Estimated by a model fitted to DFT

zinc blende boron nitride, Lu_B–Sc_B center by surrogate HSE06 → E_bind for neutral defects (energy released on pairing) 0.08 eV
rutile germanium(IV) oxide (P4_2/mnm, No. 136), migration of the As interstitial, 1+ charge state by ML-r2SCAN → migration barrier 0.77 eV